Surrogate-model predictions

We ran surrogate HSE06 on a single In atom replacing Si and Zn on the Si sublattice on neighbouring sites in silicon (remark: shallow levels aren't counted) and found that its ε(+1/0) above the valence band maximum is 0.01 eV.